Estimates for ideal, clean interfaces

fcc Co(100)/AcH2(111) interface | ML-estimated r²SCAN+rVV10 | work of separation: 2.2 J/m²
Nb2GaC(0001)/SrSb2O6(11-20) interface | ML-estimated r²SCAN+rVV10 (remark: this method failed a lab check: work of separation) | work of separation: 4.5 J/m²
NbAs2(001)/Mo2C(010) interface | ML-estimated r²SCAN+rVV10 | work of separation: 4 J/m²
TmIn3(100)/hexagonal C(0001) interface | ML-estimated r²SCAN+rVV10 | work of separation: 0.8 J/m²